Machine-learning estimates, not calculations

At the surrogate HSE06 level, the N-Lu pair (Nᵢ–Lu_Hf) in baddeleyite-type HfO₂ (remark: shallow levels aren't counted) shows a (2−/−) defect level above the top of the valence band of 2.87 eV.